The following values are all machine-learning estimates of the named functional's results, rather than calculations or measurements. Some random noise has been added.

If you need the relaxed work of separation (impurity left on the energetically preferred surface) for a layer of Au(001) on a substrate of B-ended NbB2(0001) (aluminium diboride structure) with a sheet density of 1.2e15 O atoms per cm² sandwiched between them (remark: not checked against measurements), surrogate r2SCAN gives about 0.12 J/m2.
Checked the surrogate r2SCAN minimum segregation energy (interface minus semiconductor interior, at the most favourable site) for the Sb-on-Si substitution at the interface of SiGe(001) with an overlayer of HfSi (remark: an idealized interface) and got -0.8 eV.
Question: For the Y_Mg substitutional defect as a nearest neighbour of the V_O defect in rock-salt MgO, what is the complex binding energy (sum of the two neutral formation energies minus that of the neutral pair) in surrogate HSE06? Answer: 0.8 eV.
The value we adopt for the surrogate HSE06 cumulative binding energy of a single GaBe3V defect in germanium (remark: all defects neutral) is 2.26 eV.
The relaxed separation work that surrogate r2SCAN+rVV10 assigns to the interface between Ag(001) and rock salt-type SrO(001) containing 9.1 atoms of C per square nanometre (remark: this method failed a lab check: a work of adhesion's change between two substrates) is 0.3 J/m2.
For reference, the surrogate r2SCAN+rVV10 relaxed separation work (lower of the values for leaving the impurity on the film or on the substrate) for a layer of Ti(0001) on a substrate of ScN(001) (rock salt structure) with O at 9.9 atoms per nm² sandwiched between them (remark: this method failed its lab check) is 2.1 J/m2.
[surrogate HSE06] The interstitial trapping energy (energy before capture minus energy after, neutral charge states throughout) for the Nb_i defect attached to a vacancy with four Se on neighbouring lattice sites in Si is 0.30 eV.
